Within ML-r2SCAN, MgPdLa (#62) is found to have an interband imaginary permittivity ε″ at 1.5 eV of 22.5. Within ML-r2SCAN+rVV10, Sn3La9Sb8As4 (#11) is found to have an interband imaginary permittivity ε″ at 1.5 eV of 16.1. ZnGaMn6 (#200) was studied in ML-r2SCAN, where its interband imaginary permittivity ε″ at 1.5 eV equals 21.2. Zn2Ag3Ni5 (#63) was studied in ML-r2SCAN, where its interband imaginary permittivity ε″ at 1.5 eV equals 21.2. Within ML-r2SCAN, Ca2Co3FeAs4 (P-4m2) is found to have an interband imaginary permittivity ε″ at 1.5 eV of 18.8. In3PdGa3Si2 (#189) was studied in ML-r2SCAN, where its interband imaginary permittivity ε″ at 1.5 eV equals 54.8. Zr2Te12PPd5Au4 (#35) was studied in ML-r2SCAN, where its interband imaginary permittivity ε″ at 1.5 eV equals 15.6. Within ML-r2SCAN+rVV10, TlCuAsTe (#166) is found to have an interband imaginary permittivity ε″ at 1.5 eV of 8.7. Ir5MoCo4 (#123) was studied in ML-r2SCAN, where its interband imaginary permittivity ε″ at 1.5 eV equals 47.1. Within ML-r2SCAN, Ni3Cu4Zr (#221) is found to have an interband imaginary permittivity ε″ at 1.5 eV of 34.0. GaAu2Rb (#53) was studied in ML-r2SCAN, where its interband imaginary permittivity ε″ at 1.5 eV equals 17.4. Within ML-r2SCAN, MgSc5 (#8) is found to have an interband imaginary permittivity ε″ at 1.5 eV of 21.3. Within ML-r2SCAN, Er6SnTi2 (P6/mmm) is found to have an interband imaginary permittivity ε″ at 1.5 eV of 25.7. Ga2NbTa3N2 (#156) was studied in ML-r2SCAN, where its interband imaginary permittivity ε″ at 1.5 eV equals 24.8. Within ML-r2SCAN, BaMg2CoGa (P4/mmm) is found to have an interband imaginary permittivity ε″ at 1.5 eV of 15.6. Ga2Au4Fe2Sr3 (#164) was studied in ML-r2SCAN, where its interband imaginary permittivity ε″ at 1.5 eV equals 18.4. Within ML-r2SCAN+U, RuCoLaO6 (#149) is found to have an interband imaginary permittivity ε″ at 1.5 eV of 3.55. Within ML-r2SCAN, CaAu2Ir2Ga2 (C2/m) is found to have an interband imaginary permittivity ε″ at 1.5 eV of 22.0. Ir3Ba2Ge5 (#72) was studied in ML-r2SCAN, where its interband imaginary permittivity ε″ at 1.5 eV equals 19.1. Within ML-r2SCAN, Ti6Co5Pd (Immm) is found to have an interband imaginary permittivity ε″ at 1.5 eV of 16.3. Within ML-r2SCAN, Zn2Pd3Ni (#65) is found to have an interband imaginary permittivity ε″ at 1.5 eV of 28.4. Co7MgSeS7 (#194) was studied in ML-r2SCAN, where its interband imaginary permittivity ε″ at 1.5 eV equals 19.2. Within ML-r2SCAN, AlMnCrW (#216) is found to have an interband imaginary permittivity ε″ at 1.5 eV of 17.4. Within ML-r2SCAN, TaNbCo2C2 (Immm) is found to have an interband imaginary permittivity ε″ at 1.5 eV of 29.3.